Estimated by a model fitted to DFT

{"formula": "Cmcm HfGe2(001) on Pbca ZnAs(010)", "xc": "ML-r2SCAN+rVV10", "remark": "this method failed a lab check: work of separation", "work of separation [J/m²]": 1.33}
{"formula": "CaS(100) [Fm-3m]/As2Te3(100) [C2/m]", "xc": "ML-r2SCAN+rVV10", "work of separation [J/m²]": 0.28}